{"compound": "SiB5C", "space_group": "C2/m, #12", "method": "ML-HSE06", "predicted band gap [eV]": 2.71}
{"compound": "Ca2Fe2SiO7", "space_group": "Cmcm", "system": "(100) surface", "method": "ML-r2SCAN", "surface energy [J/m2]": 1.10}
{"compound": "Mg3Al2N4", "space_group": "P-42m", "method": "ML-r2SCAN", "bulk modulus [GPa]": 150}
{"compound": "PbSnO3/KTaO3 interface, strained to LaScO3 (001)", "method": "an ML model of a dielectric-dependent hybrid + SOC", "remark": "this method failed a lab check", "hole barrier from the first layer into the second [eV]": 0.48}
{"compound": "In4Li3Na3O9", "space_group": "P21/m, #11", "method": "ML-HSE06", "remark": "without LO-TO splitting", "top optical phonon [cm-1]": 644}
{"compound": "C9H3Co2FO6", "space_group": "C2/c, #15", "method": "ML-r²SCAN+rVV10", "energy of formation [eV/atom]": -0.68}
{"compound": "Ba2Mg3Bi2Se8", "space_group": "P-1", "system": "(112) surface", "method": "ML-r²SCAN+rVV10", "ionization energy [eV]": 5.23}
{"compound": "PbHfO3/KTaO3 interface, strained to SrHf0.25Ge0.75O3 (001)", "method": "an ML model of a dielectric-dependent hybrid + SOC", "remark": "this method failed a lab check", "electron barrier from the first layer into the second [eV]": -0.44}
{"compound": "largely disordered SbTl deposited on Al2O3", "method": "ML-r2SCAN", "remark": "a learned potential made the glass; this method failed a lab check", "effective work function [eV]": 4.06}
{"compound": "bilayer VNbTe4", "method": "ML-r²SCAN+rVV10", "remark": "this method failed a lab check", "work of separation [J/m²]": 0.361}
{"compound": "GaAs/In0.5Al0.5As0.125P0.875 interface, strained to GaAs (110)", "method": "ML-HSE06 + SOC", "remark": "this method failed a lab check", "hole barrier from the first layer into the second [eV]": 0.63}
{"compound": "MgLa2GeTe6", "space_group": "R-3, #148", "system": "Mg diffusing interstitially, ion charge: 2, path: the easiest", "method": "ML-HSE06 on a learned potential's paths", "migration barrier [eV]": 0.62}
{"compound": "Zr4Hf3TeP6S6", "space_group": "P-6m2, #187", "system": "Hf diffusion via vacancies, path: the easiest", "method": "ML-r²SCAN+rVV10 on a learned potential's paths", "migration barrier [eV]": 2.47}
{"compound": "Ti2Pd3 on Si(111), with segregated Zr", "method": "ML-r²SCAN with HSE06 band edges", "remark": "this method failed a lab check", "electron barrier [eV]": 0.41}
{"compound": "HfTa6O12", "space_group": "Imm2", "method": "ML-r2SCAN", "predicted band gap [eV]": 0.28}
{"compound": "PbTiO3/LaAlO3 on LaInO3(001)", "method": "an ML model of a dielectric-dependent hybrid + SOC", "remark": "this method failed a lab check", "electron barrier from the first layer into the second [eV]": 1.72}
{"compound": "Ga9B5AsPN12", "space_group": "Cm, #8", "system": "N_i defect", "method": "ML-r²SCAN with HSE06 band edges", "remark": "further charges may be stable", "transition level above valence band (0/-1) [eV]": 1.36}
{"compound": "Pd2GaK6F11", "space_group": "Cc, #9", "method": "ML-HSE06", "predicted band gap [eV]": 3.01}
{"compound": "NbC(001) (rock salt structure) covered by Pt(001)", "method": "ML-r²SCAN+rVV10", "remark": "this method failed a lab check", "work of separation [J/m²]": 3.49}
{"compound": "a-La-Bi-Zr-O (cation ratio La:Bi:Zr = 57:33:10)", "method": "ML-r²SCAN+rVV10", "remark": "a learned potential made the glass", "density [g/cm³]": 6.84}
{"compound": "PtTe/1L arsenene contact", "method": "ML-r²SCAN+rVV10", "unrelaxed work of separation [J/m²]": 0.32}
{"compound": "BaZn2(AsO4)2", "space_group": "P21/c", "system": "Si on As's site", "method": "ML-HSE06", "remark": "further charges may be stable", "transition level above valence band (+1/0) [eV]": 0.48}
{"compound": "tetragonal CuAu(001)/cubic BN(100) junction, fit 2", "method": "ML-r²SCAN+rVV10", "remark": "this method failed a lab check", "work of separation [J/m²]": 2.83}
{"compound": "Y4CON2", "space_group": "I-42m, #121", "system": "(102)-oriented surface, from the bulk band edges", "method": "ML-r2SCAN", "ionization energy [eV]": 2.94}
{"compound": "Ge3As4", "space_group": "P21, #4", "system": "temperature: 300", "method": "ML-r2SCAN", "mean lattice thermal conductivity with one isotope of each element at 300 K by the Boltzmann equation in r2SCAN [W/(m K)]": 10.3}
{"compound": "InP/In0.1875Al0.8125As0.75Sb0.25 interface, strained to InAs (001)", "method": "ML-HSE06 + SOC", "remark": "this method failed a lab check", "electron barrier from the first layer into the second [eV]": 0.59}
{"compound": "CaGeSe2", "space_group": "C2/m, #12", "system": "(31-1)-oriented surface", "method": "ML-r²SCAN+rVV10", "ionization energy [eV]": 4.40}
{"compound": "SnO2", "space_group": "P-3m1, #164", "system": "Sn_i defect", "method": "ML-DD-RSH-CAM", "remark": "further charges may be stable", "transition level above valence band (+1/0) [eV]": 4.90}
{"compound": "Al4Ti6C7", "space_group": "P-6m2, #187", "method": "ML-r2SCAN", "plasma frequency [eV]": 2.74}
{"compound": "β-In0.5Ga1.5O3/β-Al0.5In0.5GaO3 interface, strained to β-Al0.75In0.25GaO3 (010)", "method": "an ML model of a dielectric-dependent hybrid + SOC", "remark": "this method failed a lab check", "hole barrier from the first layer into the second [eV]": -0.16}
{"compound": "Sr3SbI3", "space_group": "Pm-3m", "method": "ML-HSEsol", "energy of formation [eV/atom]": -1.69}
{"compound": "Nb3Re", "space_group": "Pm-3m, #221", "system": "(100)-oriented surface", "method": "ML-PBEsol", "work function [eV]": 3.80}